These calculated values have been blurred a little, so none is exact.

With approximate DFT-HSE06, the transition level above valence band (-1/-2) for a substitutional Cl impurity at the O site complexed with a substitutional Cl impurity at the O site in cubic dicopper oxide (Pn-3m, #224) is about 1.2 eV.
The entry for the H interstitial complexed with interstitial O in monoclinic indium gallium zinc oxide (P2/m, #10, ordered arrangement of the alloy atoms) records the approximate PBE0 transition level above valence band (+2/+1) as 1.04 eV.
The transition level above valence band (+1/0) for a substitutional Y impurity at the Al site complexed with a substitutional Zr impurity at the Al site in corundum (aluminium oxide), according to approximate DFT-r2SCAN, is 5.18 eV.
Turning to Si on Sc's site next to Zr on Sc's site in cubic Sc2O3 (Ia-3), the approximate DFT-r2SCAN transition level above valence band (+2/+1) amounts to about 3.96 eV.
Approximate DFT-r2SCAN transition level above valence band (-1/-2) for a substitutional Mg impurity at the Hf site complexed with the O vacancy in monoclinic ordered Hf0.5Zr0.5O2 (Pc, #7, ordered arrangement of the alloy atoms): 3.7 eV.
When a substitutional C impurity at the Al site complexed with a substitutional Ge impurity at the Al site in alpha-aluminium oxide is treated with approximate PBE0, the transition level above valence band (+1/0) is about 4.94 eV.
Within the approximate DFT-HSE06 approximation, the transition level above valence band (+2/+1) for a substitutional S dopant complexed with a substitutional Te dopant in diamond cubic elemental silicon takes the value about 1.1 eV.
System: a vacancy of Al next to a vacancy of O in alpha-Al2O3 (R-3c) (remark: the host may rearrange around v_Al–v_O(+2)); functional: approximate DFT-r2SCAN; transition level above valence band (+2/+1): about 0.0 eV.
The transition level above valence band (-1/-2) obtained with approximate DFT-r2SCAN for F on O's site next to interstitial O in cubic Y2O3 (Ia-3) (remark: F_O–O_i(-1) has rearranged away from the named sites; F_O–O_i(-2) has rearranged away from the named sites; at or just beyond a band edge in HSE06) is 4.6 eV.
